Machine-learning estimates, not calculations

crystal & method & remark & result \\
\hline
P63/mmc V2GaC(0001) on P6/mmm ThIr5(10-10) & ML-predicted r2SCAN+rVV10 & - & work per unit area to separate the interface into two free surfaces 5.62 J m-2 \\
cubic TiRe(110) on a tetragonal Pd$_{4}$S(100) substrate & ML-predicted r2SCAN+rVV10 & - & work per unit area to separate the interface into two free surfaces 4.87 J m-2 \\
R-3 Mo3Te4(10-11) on F-43m BeSe(110) & ML-predicted r2SCAN+rVV10 & this method failed a lab check: work of separation & work per unit area to separate the interface into two free surfaces 0.29 J m-2 \\
orthorhombic Co$_{2}$Si(001) on a hexagonal WC(10-10) substrate & ML-predicted r2SCAN+rVV10 & - & work per unit area to separate the interface into two free surfaces 3.94 J m-2 \\
cubic HoRh(111) on a cubic HoTl(110) substrate & ML-predicted r2SCAN+rVV10 & - & work per unit area to separate the interface into two free surfaces 2.72 J m-2 \\
P42/mnm CoGa3(001) on Fm-3m BaS(100) & ML-predicted r2SCAN+rVV10 & this method failed a lab check: work of separation & work per unit area to separate the interface into two free surfaces 1.18 J m-2 \\
hexagonal Hf(10-10) on a tetragonal TiAl(101) substrate & ML-predicted r2SCAN+rVV10 & - & work per unit area to separate the interface into two free surfaces 3.7 J m-2 \\
orthorhombic MgSiN$_{2}$(010) on an orthorhombic ZnO$_{2}$H$_{2}$(001) substrate & ML-predicted r2SCAN+rVV10 & - & work per unit area to separate the interface into two free surfaces 3.11 J m-2 \\
hexagonal Nb$_{2}$AlC(10-10) on a monoclinic MoTe$_{2}$(001) substrate & ML-predicted r2SCAN+rVV10 & - & work per unit area to separate the interface into two free surfaces 1.01 J m-2 \\
cubic ScAl$_{3}$(100) on a tetragonal TiSb$_{2}$(110) substrate & ML-predicted r2SCAN+rVV10 & - & work per unit area to separate the interface into two free surfaces 1.89 J m-2 \\
P4/mbm Nb3Si2(100) on P-31c Ti6O(10-10) & ML-predicted r2SCAN+rVV10 & - & work per unit area to separate the interface into two free surfaces 4.31 J m-2 \\
cubic NbC(100) on a cubic V$_{3}$Sb(100) substrate & ML-predicted r2SCAN+rVV10 & - & work per unit area to separate the interface into two free surfaces 2.87 J m-2 \\
tetragonal CuMnAs(001) on a cubic Nb$_{3}$Sn(111) substrate & ML-predicted r2SCAN+rVV10 & - & work per unit area to separate the interface into two free surfaces 3.45 J m-2 \\
Pnma Ru2Si(001) on Pmc21 AlGaN2(100) [wurtzite (11-20)] & ML-predicted r2SCAN+rVV10 & this method failed a lab check: work of separation & work per unit area to separate the interface into two free surfaces 2.12 J m-2 \\
Al$_{3}$Sc(111) on matlockite-type BiOCl(001) & ML-predicted r2SCAN+rVV10 & this method failed a lab check: a work of adhesion's change between two substrates & reversible work per unit area to separate the interface into two free surfaces 0.44 J m-2 \\
hexagonal HfB$_{2}$(10-11) on a tetragonal TiH$_{2}$(101) substrate & ML-predicted r2SCAN+rVV10 & - & work per unit area to separate the interface into two free surfaces 2.73 J m-2 \\
tetragonal MoO$_{2}$(101) on a tetragonal CoPt(100) substrate & ML-predicted r2SCAN+rVV10 & - & work per unit area to separate the interface into two free surfaces 2.54 J m-2 \\
cubic ThP(100) on a cubic NaH(100) substrate & ML-predicted r2SCAN+rVV10 & this method failed a lab check: work of separation & work per unit area to separate the interface into two free surfaces 0.51 J m-2 \\
P4/mmm FeNi(001) on P63/m Nb3Te4(10-10) & ML-predicted r2SCAN+rVV10 & - & work per unit area to separate the interface into two free surfaces 1.95 J m-2 \\
hexagonal TaSi$_{2}$(0001) on a cubic ZnSe(110) substrate & ML-predicted r2SCAN+rVV10 & this method failed a lab check: work of separation & work per unit area to separate the interface into two free surfaces 1.13 J m-2 \\
P63/mmc Ti(0001) on Fm-3m Cs2PtCl6(110) & ML-predicted r2SCAN+rVV10 & this method failed a lab check: work of separation & work per unit area to separate the interface into two free surfaces 2.44 J m-2 \\
TiAl(101) on Fe2P-type Pd$_{2}$Si(0001) & ML-predicted r2SCAN+rVV10 & this method has passed no lab check, and failed one on pairs that react & reversible work per unit area to separate the interface into two free surfaces 3.32 J m-2 \\
Fm-3m ZrB12(100) on C2/c Ta6S(10-1) & ML-predicted r2SCAN+rVV10 & - & work per unit area to separate the interface into two free surfaces 4.36 J m-2 \\
Fm-3m Ca(111) on Pnma BaH2(100) & ML-predicted r2SCAN+rVV10 & this method failed a lab check: work of separation & work per unit area to separate the interface into two free surfaces 0.72 J m-2 \\
cubic K(110) on a rhombohedral Y$_{2}$C(10-14) substrate & ML-predicted r2SCAN+rVV10 & - & work per unit area to separate the interface into two free surfaces 0.5 J m-2 \\
Pnma PtSi(101) on Cc Cu2GeSe3(010) & ML-predicted r2SCAN+rVV10 & this method failed a lab check: work of separation & work per unit area to separate the interface into two free surfaces 1.49 J m-2 \\
orthorhombic TaNi$_{3}$(100) on a trigonal Ag$_{2}$BaS$_{2}$(0001) substrate & ML-predicted r2SCAN+rVV10 & this method failed a lab check: work of separation & work per unit area to separate the interface into two free surfaces 1.65 J m-2 \\
hexagonal NdGa$_{2}$(10-11) on a cubic VFeSb(110) substrate & ML-predicted r2SCAN+rVV10 & this method failed a lab check: work of separation & work per unit area to separate the interface into two free surfaces 2.79 J m-2 \\
Fm-3m Ir(110) on Pm-3m ZrRu(100) & ML-predicted r2SCAN+rVV10 & - & work per unit area to separate the interface into two free surfaces 5.59 J m-2 \\
cubic Na$_{3}$OCl(110) on an orthorhombic BaZnOS(110) substrate & ML-predicted r2SCAN+rVV10 & - & work per unit area to separate the interface into two free surfaces 1.18 J m-2 \\
monoclinic TaSb$_{2}$(20-1) on a trigonal SrMg$_{2}$Sb$_{2}$(10-11) substrate & ML-predicted r2SCAN+rVV10 & this method failed a lab check: work of separation & work per unit area to separate the interface into two free surfaces 0.7 J m-2 \\
I4/mmm In(101) on Fm-3m CdF2(111) & ML-predicted r2SCAN+rVV10 & this method failed a lab check: work of separation & work per unit area to separate the interface into two free surfaces 0.52 J m-2 \\